# Properties predicted by machine learning for known or invented materials

Li3Ni2O8 (space group P-1, #2) was studied in ML-PBEsol, where its B0 equals 83 GPa.
The (001) facet of CsSiTe2 (space group C2/m, #12) was studied in an ML model of the study of adsorption in HSE06 (starting from r2SCAN's structures), where its HSE06-calculated hydrogen adsorption energy ΔE_H equals 1.11 eV.
the 1L TiS3/IrTe2 interface was studied in ML-r2SCAN+rVV10, where its unrelaxed work of separation W_sep equals 0.33 J/m2.
Within ML-HSE06 with spin–orbit coupling, the junction between AlAs and Zn0.25Cd0.125Mg0.625Se, strained to In0.375Al0.625As (001) (remark: this method failed a lab check) is found to have a band offset CBM(Zn0.25Cd0.125Mg0.625Se) − CBM(AlAs) of -0.08 eV.
Pb6O(AsO3)3F (space group Pbcm, #57) was studied in ML-HSE06, where its estimated band gap equals 3.71 eV.
melt-quenched amorphous Si0.97Mg0.03O1.27N0.47 was studied in ML-r2SCAN with HSE06's shift (remark: a learned potential made the glass; this method failed a lab check), where its estimated Tauc gap equals 5.59 eV.
NH4ReO4 (space group I41/a) was studied in ML-r2SCAN+rVV10, where its average electron effective mass equals 3.7 m_0.
Within ML-r2SCAN with HSE06 band edges, the In self-interstitial in NdYIn2O6 (space group P31m, #157) (at the chemical potential limit most favorable to the defect) (remark: further charges may be stable) is found to have a ΔHf (EF = E_VBM + Eg/2) of 1.43 eV.
Within ML-r2SCAN+rVV10, the 1L α-In2Se3 (octahedral In down)/NbC(100) interface is found to have an unrelaxed work of separation W_sep of 0.87 J/m2.
Within ML-RPBE, the (111) surface of Er2AlSi2 (space group Immm) is found to have an energy of carbon adsorption with the revised Perdew–Burke–Ernzerhof (RPBE) functional of 2.44 eV.
a-GaNdO3/InGaAs2 was studied in ML-r2SCAN with hybrid band edges (remark: a learned potential made the glass; this method failed a lab check; 4f levels left out), where its conduction band offset (GaNdO3 minus InGaAs2) equals 2.07 eV.
Cd2TeBr3 (space group P21/c, #14) was studied in ML-r2SCAN, where its hole effective mass equals 2.04 m_0.
Within ML-r2SCAN, Y2TiGa3CuIr (space group P-6m2) is found to have an estimated band gap of 0.00 eV.
Within ML-DD-r2SCANH with spin-orbit coupling, Sn3PbF8 (space group I4/mmm) is found to have an estimated band gap of 5.65 eV.
Te and Mn on each other's sites in Hg2MnTe3 (space group Imm2) (charge: 0) was studied in ML-r2SCAN+rVV10, where its formation energy of a close antisite pair equals 2.72 eV.
cubic TaC(100)/orthorhombic Bi2MoO6(100) was studied in ML-r2SCAN+rVV10 with HSE06 band edges (remark: this method failed a lab check), where its Ec − EF at the interface equals 0.21 eV.
Within ML-r2SCAN, the (001) surface of LiAu2Cd (space group I-4m2) is found to have a r2SCAN Ead(H2O) of -0.57 eV.
hexagonal Zr(0001)/α-Co2Si(100) was studied in ML-r2SCAN+rVV10 (remark: this method failed a lab check), where its work of interfacial separation equals 5.20 J/m2.
BaCaCuWO6 (space group R3c, #161) was studied in ML-r2SCAN, where its modulus of elasticity in shear equals 55 GPa.
CuIn3Sb2Te2 (space group P-4m2, #115) was studied in ML-HSE06, where its formation energy from the elements equals -0.32 eV atom⁻¹.
Within ML-r2SCAN+rVV10, GeSb11 (space group P3m1, #156) is found to have a bare plasma frequency ωpl of 3.06 eV.
Cm B4C(010) on Pbcn CaNb2O6(100) was studied in ML-r2SCAN+rVV10 with HSE06 band edges, where its band offset VBM(B4C) − VBM(CaNb2O6) equals 2.72 eV.
Within ML-r2SCAN+U, with HSE06's ε∞, AcCdSbO (space group P4/nmm) is found to have an ε(0) of 23.1.
Sr migration by the interstitial mechanism in SrZn7Se8 (space group F-43m) (charge: 2, path: the easiest) was studied in ML-HSE06 on a learned potential's paths, where its activation barrier for hopping equals 0.74 eV.